# ML estimates for real and hypothetical materials (not first-principles results)

Al0.8125Ga0.1875As0.4375P0.5625/ZnSe0.9375Te0.0625 on In0.1875Al0.8125P(001) by ML-HSE06 + SOC (remark: this method failed a lab check) -> valence band offset ΔEv (positive if lower in the second layer) 0.0 eV
rhombohedral rubidium metaborate (R-3m), neutral vacant B site, B-rich by ML-r2SCAN -> defect formation energy 8.9 eV
amorphous La63B25K12 oxide by ML-r²SCAN+rVV10 (remark: a learned potential made the glass) -> modulus of elasticity 65 GPa
YSi3N5 (P212121), (010) surface, from the bulk band edges by ML-r2SCAN -> VBM depth below vacuum 5.4 eV
tetragonal GaNi₈Mn₂ (P4/mmm) by ML-r2SCAN -> formation energy from the elements -0.2 eV per atom
cubic HgLu₃N (Pm-3m) by ML-r²SCAN, quasi-harmonic to first order -> αV/3 at 300 K (r2SCAN) 9 10⁻⁶/K
monoclinic YFrI₄ (P2/c) by ML-r2SCAN -> predicted band gap 3.5 eV
orthorhombic Fe₂P₃O₁₀Cl (Pmn2₁) by ML-r²SCAN+rVV10 -> incompressibility 47 GPa
triclinic CaAlCoSi₂Ni₂Ru (P1) by ML-r2SCAN -> predicted band gap 0.0 eV
NbB/ZnO(0001) stack by ML-r2SCAN -> specific interfacial energy -0.5 J m-2
monoclinic BiSbO₃ (P2₁/c) by ML-r²SCAN+rVV10 -> average LTC at 300 K excluding isotope scattering, from r2SCAN Boltzmann transport calculations 1.8 W m-1 K-1
tetragonal Au₂Sr₄O (I4/mmm), (001) surface by ML-r2SCAN -> work function 2.6 eV
YTe/α-Ga₂O₃(11-20) stack by ML-r²SCAN with HSE06 band edges (remark: this method failed a lab check) -> n-type Schottky barrier height 0.3 eV
NaLi3Cr2Ag2S11 (Imma) by ML-r²SCAN and PBEsol+U -> static k value 13
ZrCo₂/Si(111) stack by ML-r²SCAN with HSE06 band edges (remark: this method failed a lab check) -> n-type Schottky barrier height 0.4 eV
Pm-3m Pd3Sn(100) on Pm-3m ZrIr3(100) by ML-r²SCAN+rVV10 (remark: this method failed a lab check) -> work of interfacial separation 4.9 J m-2
orthorhombic Ga₂Pd₆S₉ (F222), S antisite on the Pd site by ML-r²SCAN with HSE06 band edges (remark: further charges may be stable) -> (0/−) CTL above the VBM 1.2 eV
trigonal Sn₂ZrSe₆ (P-3m1) by ML-r²SCAN+rVV10 -> average LTC at 300 K excluding isotope scattering, from r2SCAN Boltzmann transport calculations 6 W m-1 K-1
orthorhombic Ga₂CdGeN₄ (Pmn2₁) by ML-r²SCAN+rVV10 -> predicted band gap 1.7 eV
rocksaline MgMoN₂(10-12) on a tetragonal BaSrTi₂O₆(100) [perovskite (110)] substrate by ML-r²SCAN+rVV10 (remark: this method failed a lab check) -> work of interfacial separation 1.7 J m-2
trigonal magnesium phosphide (P-3m1) by ML-HSE06 -> predicted band gap 1.9 eV
OsNb in contact with Al₂O₃ by ML-r2SCAN (remark: a learned potential made the glass) -> unrelaxed work of separation 2.7 J m-2
tetragonal ZrBaN₂ (P4/nmm), substitutional C on the N site by ML-r²SCAN with HSE06 band edges (remark: further charges may be stable) -> (0/−) CTL above the VBM 0.8 eV
tetragonal GaAsS₄ (P-42c), vacant S site by ML-r²SCAN+rVV10 with HSE06 band edges (remark: further charges may be stable) -> (+/0) CTL above the VBM 0.5 eV
hexagonal ordered W₀.₅Mo₀.₅S₂ (P-6m2), H interstitial defect by an ML model of the study of a defect (r²SCAN+rVV10, against HSE06's band edges, with one trapped carrier's self-interaction removed) (remark: further charges may be stable) -> defect formation energy for a midgap Fermi level, minimized over the allowed atomic chemical potentials 2.1 eV
amorphous aluminum calcium silicon oxynitride (Al₀.₆₈Ca₀.₂Si₀.₁₂O₀.₇N₀.₅₀₇) by ML-r²SCAN+rVV10 (remark: a learned potential made the glass) -> density (d) 3.0 g/cm^3
tetragonal FeAgSe₂ (I-42d) by ML-r2SCAN (remark: without LO-TO splitting) -> highest Γ-point phonon frequency 262 cm-1
In₀.₅Ga₀.₅P/In₀.₅₆₂₅Al₀.₂₅Ga₀.₁₈₇₅P heterojunction, coherently strained to (110)-oriented InP by ML-HSE06 + SOC (remark: this method failed a lab check) -> valence band offset ΔEv (positive if lower in the second layer) 0.1 eV
Mn14VOs7 (Cmmm) by ML-r2SCAN -> plasma energy ħω_p 2.8 eV
orthorhombic SnInY₄N (Cmcm), (100) surface by ML-r2SCAN -> work function 3.2 eV
triclinic C₁₂F₁₇N₃O₇ (P-1) by ML-r²SCAN+rVV10 -> predicted band gap 3.0 eV
monoclinic Fe₂MgF₈ (P2₁/c) by ML-HSE06 -> optical dielectric constant 2.3